Q: What does ML-PBEsol+U give for orthorhombic strontium titanium ruthenium oxide Sr₄TiRuO₈ (space group Cmmm)?
A: The static dielectric constant is 28.6.